{"compound": "rhombohedral TiSiOF6", "space_group": "No. 160", "method": "ML-r²SCAN and r²SCAN+rVV10", "electronic permittivity": 2.3}
{"compound": "cubic TiSi31C32", "space_group": "No. 215", "method": "ML-r²SCAN+rVV10", "shear modulus [GPa]": 191}
{"compound": "a-SiO2/a-HfO2 heterostructure with a ternary oxide interlayer of 75 cation% Ge and 25 cation% Sc", "method": "ML-r²SCAN", "remark": "a learned potential made the glass; this method failed a lab check; the HfO2 is largely crystalline", "threshold shift [V]": -0.07}
{"compound": "amorphous 44.3SnO2–29.1SiO2–14.6In2O3–12Al2O3 (mol%)", "method": "ML-r²SCAN+rVV10", "remark": "a learned potential made the glass", "formation energy [eV/atom]": -2.3}
{"compound": "AlSi8C2", "space_group": "P3m1", "system": "(0001) surface", "method": "ML-r²SCAN+rVV10", "work function [eV]": 4.6}
{"compound": "triclinic (HCl)(Cl2)", "space_group": "No. 2", "system": "(111) surface plane", "method": "ML-r²SCAN+rVV10", "surface energy [J/m²]": 0.1}
{"compound": "interface of AlSb0.4375P0.5625 with GaP0.1875As0.8125, strained to In0.25Ga0.75As (001)", "method": "ML-HSE06 + spin-orbit coupling", "remark": "this method failed a lab check", "hole barrier from the first layer into the second [eV]": -0.2}
{"compound": "tetragonal Ag4CuF6 (silver copper fluoride)", "space_group": "No. 128", "method": "ML-r²SCAN", "hole mass [m_e]": 5}
{"compound": "GaAs/Al0.1875Ga0.8125P on GaAs(001)", "method": "ML-HSE06 + spin-orbit coupling", "remark": "this method failed a lab check", "hole barrier from the first layer into the second [eV]": 0.4}
{"compound": "trigonal Fr2Al2Sb2O7", "space_group": "No. 164", "method": "ML-r²SCAN", "shear modulus [GPa]": 22}
{"compound": "scheelite-type KIO4", "system": "fluorine substitutional on oxygen", "method": "ML-HSE06", "remark": "further charges may be stable", "transition level above valence band (+1/0) [eV]": 2.4}
{"compound": "orthorhombic Ta2Au3Ga intermetallic", "space_group": "No. 69", "method": "ML-r²SCAN", "plasma frequency [eV]": 4.4}